the interface of Al$_{0.3125}$Ga$_{0.6875}$As$_{0.5625}$P$_{0.4375}$ with Al$_{0.6875}$Ga$_{0.3125}$P (substrate: GaAs(110)) was studied in ML-HSE06 with spin–orbit coupling (remark: this method failed a lab check), where its hole barrier from the first layer into the second equals 0.42 eV.
Sn$_{2}$Co$_{5}$Si (Pbam) was studied in ML-r2SCAN meta-GGA, where its plasma frequency equals 2.17 eV.